Approximate values from a learned model for real and hypothetical materials (not simulated directly).

At the ML-DFT-r2SCAN level, orthorhombic RaZnF₄ (space group Cmc2₁) shows a maximum longitudinal piezoelectric strain coefficient of 10.9 pC/N.